A fitted model's guesses for materials that may not exist.

At the ML-r²SCAN level, a V4Ba3Se13(20-1) slab (C2/c) (from the bulk band edges) shows an ionization energy of 5.24 eV.

At the ML-HSE06 level, a Cu10Zn5Al2Si3Se10S10(10-12) slab (P-3m1) (from the bulk band edges) shows an ionization energy of 5.84 eV.

At the ML-HSE06 level, a (0001)-oriented surface of Ag2SiF6 (silver fluosilicate) (R-3) (from the bulk band edges) shows an ionization energy of 8.23 eV.

According to ML-HSE06, the (001) surface of TlReO2F4 (P-421m) (from the bulk band edges) has an ionization energy of 8.32 eV.

According to ML-r²SCAN, a Ni2CdSm4CaO12(01-1) slab (P-1) (from the bulk band edges) (remark: 4f levels left out) has an ionization energy of 5.85 eV.

According to ML-r²SCAN, a (122)-oriented surface of Na4TiO4 (sodium orthotitanate) (P-1) (from the bulk band edges) has an ionization energy of 4.82 eV.

At the ML-HSE06 level, a Sr25Sb10Se2S3O5(010) slab (P21/c) (from the bulk band edges) shows an ionization energy of 2.80 eV.

At the ML-HSE06 level, a GeTe2S6(100) slab (C2/m) (from the bulk band edges) shows an ionization energy of 6.06 eV.

According to ML-r2SCAN+rVV10, a (001)-oriented surface of MgTe (magnesium telluride) (Cmme) (from the bulk band edges) has an ionization energy of 6.06 eV.

According to ML-HSE06, a CrPr3K3PS10(010) slab (C2/c) (from the bulk band edges) (remark: 4f levels left out) has an ionization energy of 4.63 eV.

At the ML-HSE06 level, the (041) surface of Sr2TaN3 (Cmc21) (from the bulk band edges) shows an ionization energy of 3.17 eV.

At the ML-HSE06 level, a GaInK2S4(100) slab (C2/c) (from the bulk band edges) shows an ionization energy of 5.74 eV.

At the ML-r2SCAN+U level, the (010) surface of Fe2(SeO4)3 (Fdd2) (from the bulk band edges) shows an ionization energy of 9.66 eV.

According to ML-r²SCAN, a V2Ca4BaBr2O9(11-20) slab (R3m) (from the bulk band edges) has an ionization energy of 5.61 eV.

According to ML-HSE06, the (001) surface of NaPb2IO6 (P21/c) (from the bulk band edges) has an ionization energy of 6.12 eV.

According to ML-HSE06, a CuLa4LiO8(131) slab (Cmmm) (from the bulk band edges) has an ionization energy of 6.54 eV.

At the ML-r2SCAN+U level, a CrMn2PO6(010) slab (P21/c) (from the bulk band edges) shows an ionization energy of 5.82 eV.

At the ML-HSE06 level, a perovskite calcium hafnium sulfide(100) slab (from the bulk band edges) shows an ionization energy of 6.70 eV.

At the ML-HSE06 level, the (011) surface of Sr3Mg3SnPb3I14 (P21/c) (from the bulk band edges) shows an ionization energy of 5.63 eV.

At the ML-r2SCAN+rVV10 level, the (010) surface of Li(NH3)2NH2 (C2221) (from the bulk band edges) shows an ionization energy of 4.18 eV.

According to ML-r²SCAN, an AgScMo2O8(20-1) slab (C2/m) (from the bulk band edges) has an ionization energy of 7.45 eV.

According to ML-HSE06, a (110)-oriented surface of ZnSiN2 (zinc silicon nitride) (Pna21) (from the bulk band edges) has an ionization energy of 7.18 eV.

According to ML-r2SCAN+rVV10, an InK3As2(11-1) slab (C2/c) (from the bulk band edges) has an ionization energy of 2.79 eV.

According to ML-HSE06, a Bi9Ca3S9Cl3O8(13-1) slab (P1) (from the bulk band edges) has an ionization energy of 5.42 eV.